Estimated by a model fitted to DFT

Crystal	Method	Remark	Ideal work of separation [J m⁻²]
I4/mcm Zr2Si(001) on P4/nmm LaSF(001)	ML-estimated r2SCAN+rVV10	this method failed a lab check: work of separation	2.24
Nb₂GaC (0001) [P6₃/mmc]/V₃S (110) [I4̄2m] interface	ML-estimated r2SCAN+rVV10	-	4.03
TaGe₂ (0001) [P6₂22]/MoC (112̄0) [P6̄m2] interface	ML-estimated r2SCAN+rVV10	-	3.76
Pnma SrRuO3(010) on Fm-3m InTe(100)	ML-estimated r2SCAN+rVV10	-	1.24
Rh₂P (111) [Fm3̄m]/GaP (110) [F4̄3m] interface	ML-estimated r2SCAN+rVV10	this method failed a lab check: work of separation	1.62
Cr₃C₂ (001) [Pnma]/MgAs₄ (100) [P4₁2₁2] interface	ML-estimated r2SCAN+rVV10	this method failed a lab check: work of separation	2.52
AlN (0001)B [P6₃mc]/SnS₂ (0001) [P3̄m1] interface	ML-estimated r2SCAN+rVV10	-	1.59
Ni₃Sn₄ (001) [C2/m]/Fe₄N (110) [Pm3̄m] interface	ML-estimated r2SCAN+rVV10	-	3.05
DyH₂ (110) [Fm3̄m]/YPd₃ (110) [Pm3̄m] interface	ML-estimated r2SCAN+rVV10	-	2.56
Cu (100) [Fm3̄m]/CuBS₂ (101) [I4̄2d] interface	ML-estimated r2SCAN+rVV10	this method failed a lab check: work of separation	1.87
IrF₃ (011̄2) [R3̄c]/InNbO₄ (010) [P2/c] interface	ML-estimated r2SCAN+rVV10	-	1.67
IrGe (011) [Pnma]/K (110) [Im3̄m] interface	ML-estimated r2SCAN+rVV10	-	1.34
Pm-3m ZrRh3(100) on I41/a BaWO4(001)	ML-estimated r2SCAN+rVV10	this method failed a lab check: work of separation	1.57
NdZn (110) [Pm3̄m]/WTe₂ (001) [Pmn2₁] interface	ML-estimated r2SCAN+rVV10	-	1.18
CuSbS₂ (100) [Pnma]/Dy₂O₂Te (102) [I4/mmm] interface	ML-estimated r2SCAN+rVV10	-	0.83
YSb (100) [Fm3̄m]/LaGa₂ (0001) [P6/mmm] interface	ML-estimated r2SCAN+rVV10	-	1.41
P-3m1 CaMg2As2(0001) on Fm-3m BaF2(111)	ML-estimated r2SCAN+rVV10	-	1.2
Y (0001)/Na₂O (110)	ML-estimated r2SCAN+rVV10	this method failed a lab check: a work of adhesion's change between two substrates	1.54
Fe(110) on HfSi2(101) (C49 structure)	ML-estimated r2SCAN+rVV10	this method has passed no lab check, and failed one on pairs that react	4.37
C (0001) [P6₃/mmc]/ThTe (111) [Pm3̄m] interface	ML-estimated r2SCAN+rVV10	-	1.2
P-3m1 Sc2C(0001) on P42/mnm SnO2(101)	ML-estimated r2SCAN+rVV10	this method failed a lab check: work of separation	5.31
Ni₃B (010) [Pnma]/CdSe (101̄0) [P6₃mc] interface	ML-estimated r2SCAN+rVV10	this method failed a lab check: work of separation	1.95
Ba₃SnO (110) [Pm3̄m]/HfC (100) [Fm3̄m] interface	ML-estimated r2SCAN+rVV10	-	0.75
R-3m KHoS2(0001) on R-3m RbDyS2(0001)	ML-estimated r2SCAN+rVV10	-	1.27
Hf₂Si (101) [I4/mcm]/W (100) [Im3̄m] interface	ML-estimated r2SCAN+rVV10	-	5.31
Ta₃AlC₂ (0001) [P6₃/mmc]/Bi₂SiO₅ (110) [Cmc2₁] interface	ML-estimated r2SCAN+rVV10	this method failed a lab check: work of separation	2.63
Ca₂Nb₂O₇ (110) [Fd3̄m]/PbSe (110) [Fm3̄m] interface	ML-estimated r2SCAN+rVV10	-	0.46
ScGe (010) [Cmcm]/Bi₂Te₂Se (0001) [R3̄m] interface	ML-estimated r2SCAN+rVV10	this method failed a lab check: work of separation	0.95
I4/mmm ZrAl3(101) on I4/mmm HfH2(101)	ML-estimated r2SCAN+rVV10	-	2.3
AlInP₂ (100) [P4̄m2] [zincblende (110)]/Ba₂MgWO₆ (100) [Fm3̄m] interface	ML-estimated r2SCAN+rVV10	-	1.1
Ta (110) [Im3̄m]/PdCoO₂ (011̄5) [R3̄m] interface	ML-estimated r2SCAN+rVV10	-	4.71
Fm-3m Yb(110) on P63/mmc Ru(10-11)	ML-estimated r2SCAN+rVV10	-	2.72